Estimates, from a fitted model

For each compound: ML-estimated thermal conductivity [W/(m K)]; ML-estimated volume per atom [Å³ per atom]; ML-estimated enthalpy of formation [eV/atom]
BeAs 13 14.75 -0.25
YNiAs 9 18.12 -1.11
Hf4Y2Al4Si2O21 3.0 11.15 -3.63
CsLaXe2F8 0.66 21.1 -2.18
In4P6S21 2.0 23.8 -0.46
KTa0.1Nb0.9O3 3.9 13.22 -2.79
Hf5Ga0.16Sn2.4Si0.6 7.3 20.8 -0.62
Gd2MnO5 (P4/n) 2.6 12.67 -3.19
GeBi6S10 0.67 24.7 -0.34
Sb0.74GaP0.26 8 26.1 -0.28
ZnAl2GeS6 (R3, rhombohedral) 2.0 21.1 -1.03
LiPrF4 3.7 12.65 -4.03
Sc3Al5Te12 1.2 30.1 -0.93
Yb3ZrGa5Te14 0.72 31.0 -0.87
H0.98Sn0.02 2.6 12.15 0.13
Mo0.85Cr0.15O3 3.6 13.57 -1.89